Machine-learning estimates, not calculations

I4/mcm W5Si3(100) on P4/mmm BaNb7O9(001) was studied in surrogate r²SCAN+rVV10, where its work of separation W_sep equals 1.65 J/m2.
Within surrogate r²SCAN+rVV10, P6_222 NbSi2(0001)/I4/mcm Co2B(211) is found to have a work of separation W_sep of 4.1 J/m2.
P2_1/c SrNb2O6(010)/Pa-3 SrN2O6(110) was studied in surrogate r²SCAN+rVV10, where its work of separation W_sep equals 0.77 J/m2.
Within surrogate r²SCAN+rVV10, Pm-3n Nb3Ge(111) on R-3m Pt3Te4(0001) is found to have a work of separation W_sep of 2.4 J/m2.
R-3m SnSb2Te4(0001)/R-3 CaPdF6(01-12) was studied in surrogate r²SCAN+rVV10, where its work of separation W_sep equals 0.38 J/m2.
Pm-3m FeNi3(100)/I4/mmm Rb2CaH4(001) was studied in surrogate r²SCAN+rVV10 (remark: this method failed a lab check: work of separation), where its work of separation W_sep equals 0.74 J/m2.
Within surrogate r²SCAN+rVV10, Pm-3m ScPt3(111) on Fd-3m SrPd2(111) is found to have a work of separation W_sep of 2.89 J/m2.
Within surrogate r²SCAN+rVV10, P63/mmc Ti2GaC(0001) on Pm-3m TbZn(110) is found to have a work of separation W_sep of 3.28 J/m2.